# Estimates from a network trained on simulations for materials that may not exist

ML-r2SCAN gives Ti₃Cu₄Sn₂ (space group P-62m, #189) a plasma frequency of 1.75 eV.
ML-r2SCAN predicts that AuTi/a-Al₂O₃, with 2 interfacial O atoms per nm² (remark: a learned potential made the glass) has a rigid work of separation of 2.37 J/m^2.
ML-r²SCAN+rVV10 gives the (0001) surface plane of MgSi₂P₂Cl₂ (space group R3m, #160) an IP of 5.43 eV.
ML-r²SCAN+rVV10 gives Ni (001) on a rock salt-structured ZrN (001) substrate (remark: this method failed a lab check) a work of interfacial separation per unit area of 3.31 J/m^2.
ML-r²SCAN+rVV10 with HSE06 band edges gives zircon-type GdVO₄ (100) on top of cubic Rb₂Te (110) (remark: 4f levels left out) a barrier height for holes going from GdVO₄ to Rb₂Te of -3.12 eV.
ML-r2SCAN gives Co₄B₆O₁₅ (space group R3, #146) a static dielectric constant of 8.1.
ML-HSE06 predicts that Sr₃NbF₁₀ (space group Cmcm, #63) has an optical permittivity ε_opt of 2.33.
ML-r2SCAN gives Ca3Sc3Si6NiGe (space group Imm2) a predicted Eg of 0.00 eV.
ML-r²SCAN+rVV10 predicts that Cr (110) on a W-terminated CuAl2-structured W₂B (001) substrate (remark: this method failed a lab check) has a work of interfacial separation per unit area of 5.22 J/m^2.
ML-r²SCAN+rVV10 gives the hexagonal Ti (0001)/cubic PbSe (111) interface, lattice match 3 (remark: this method failed a lab check) an interface separation energy of 2.56 J/m^2.
ML-r²SCAN+rVV10 with HSE06 band edges predicts that Ca (001) on a β-YF3-structured YF₃ (111) substrate has a Schottky barrier to the conduction band of 2.26 eV.
ML-HSE06 predicts that amorphous Sb19Ge23As41Si17 (remark: a learned potential made the glass) has a predicted E_gap (excl. tail states) of 1.52 eV.